formula & space group & theory & predicted bandgap [eV] \\
\hline
Ge1 Nb8 Ni8 O48 Pt7 & Cmmm, no. 65 & ML-r²SCAN+U & 0.0 \\
Tl3MoF8 & C2/c & ML-r²SCAN+U & 2.6 \\
Ge8 P2 Ru10 Sr3 & P4mm, no. 99 & ML-r²SCAN+rVV10 & 0.0 \\
Co4 Mg1 Zr1 & F-43m, no. 216 & ML-r²SCAN & 0.0 \\
K1 Mo1 O6 V1 & Pna2$_{1}$, no. 33 & ML-r²SCAN & 2.6 \\
O6 U1 V2 & P-31m, no. 162 & ML-r²SCAN+U+rVV10 & 0.2 \\
Ni2TeS3 & P4332 & ML-r²SCAN+rVV10 & 0.0 \\
O15 Pd6 Tl5 & I4$_{1}$/a, no. 88 & ML-r²SCAN & 0.0 \\
In2 Li2 Sc1 & I4/mmm, no. 139 & ML-r²SCAN & 0.0 \\
Al1 Ga1 In2 P4 & P-1, no. 2 & ML-r²SCAN+rVV10 & 1.7 \\
Cu1 Ga1 Ta1 & Cmcm, no. 63 & ML-r²SCAN & 0.0 \\
Sn2 Ta1 Zr1 & Fm-3m, no. 225 & ML-GGA-PBEsol & 0.0 \\